ML estimates (not calculations).

Formula; Symmetry; Case; Theory; Result
Cs₂Hf₃OF₁₂; #166; for T = 300 K; ML-r²SCAN; isotopically pure lattice thermal conductivity 1.30 W/mK
PdIrSiSe₄; #74; -; ML-HSE06; predicted energy gap 0.00 eV
Ca₄Ga₃Sn; #123; -; ML-r²SCAN; predicted energy gap 0.00 eV
Fe₂₆Pt₃; #139; -; ML-r²SCAN; E_form -0.08 eV atom⁻¹